Machine-learning estimates, not calculations

crystal & method & ideal work of separation (W_sep) [J/m2] \\
\hline
PbClF(001)/MgH₂(100) & ML-r2SCAN+rVV10 & 0.3 \\